Properties predicted by machine learning (not simulated directly)

At the ML-HSE06 + SOC level, InP$_{0.8125}$As$_{0.1875}$/InP$_{0.6875}$As$_{0.3125}$, (001) orientation, at the in-plane lattice constant of GaSb (remark: this method failed a lab check) shows an electron barrier from the first layer into the second of -0.06 eV.
According to ML-r2SCAN+rVV10 with HSE06 band edges, ZnTe (110) [F$\bar{4}$3m] covered by AuSn (0001) [P6$_3$/mmc] (remark: this method failed a lab check) has an electron barrier of 1.35 eV.